These calculated values have been blurred a little, so none is exact

monoclinic HfO2, interstitial Li atom as a nearest neighbour of the Zr_Hf substitutional defect / approximate HSE06 (remark: some electrons of Zr_Hf–Li_i(0) may be the host's own) / charge-conserving binding energy for Zr_Hf(0) + Li_i(0) → Zr_Hf–Li_i(0): 0.48 eV